{"compound": "Re(0001)/orthorhombic perovskite-type LaGaO3(010) stack", "method": "ML-r2SCAN+rVV10 with HSE06 band edges", "Schottky barrier height for electrons [eV]": 2.51}
{"compound": "Ir(001) on MgTiO3(10−14) (ilmenite structure)", "method": "ML-r2SCAN+rVV10 with HSE06 band edges", "Schottky barrier height for electrons [eV]": 1.66}
{"compound": "Tl(0001)/Al2O3(0001) (corundum type) stack", "method": "ML-r2SCAN+rVV10 with HSE06 band edges", "Schottky barrier height for electrons [eV]": 4.79}
{"compound": "Pb(111)/matlockite-type LaOBr(001) stack", "method": "ML-r2SCAN+rVV10 with HSE06 band edges", "Schottky barrier height for electrons [eV]": 1.25}
{"compound": "Pt3Sn(111)/K-terminated cubic perovskite-type KMgF3(001) stack", "method": "ML-r2SCAN+rVV10 with HSE06 band edges", "Schottky barrier height for electrons [eV]": 5.56}
{"compound": "Na(110)/zircon-type HfSiO4(100) stack", "method": "ML-r2SCAN+rVV10 with HSE06 band edges", "Schottky barrier height for electrons [eV]": 1.62}
{"compound": "Ag(111)/BaO-terminated cubic perovskite-type BaZrO3(001) stack", "method": "ML-r2SCAN+rVV10 with HSE06 band edges", "Schottky barrier height for electrons [eV]": 2.46}
{"compound": "Pt(001)/olivine-type BeAl2O4(100) stack", "method": "ML-r2SCAN+rVV10 with HSE06 band edges", "Schottky barrier height for electrons [eV]": 5.72}
{"compound": "Cu3Au(111) on Cu2O(111) (cuprite structure)", "method": "ML-r2SCAN+rVV10 with HSE06 band edges", "Schottky barrier height for electrons [eV]": 1.02}
{"compound": "Cu(001)/ZrO2(001) (baddeleyite type) stack", "method": "ML-r2SCAN+rVV10 with HSE06 band edges", "Schottky barrier height for electrons [eV]": 1.20}
{"compound": "Ni(111) on NaCl(001) (rock salt structure)", "method": "ML-r2SCAN+rVV10 with HSE06 band edges", "Schottky barrier height for electrons [eV]": 2.73}
{"compound": "TiN(001)/scheelite-type SrMoO4(001) stack", "method": "ML-r2SCAN+rVV10 with HSE06 band edges", "Schottky barrier height for electrons [eV]": 0.44}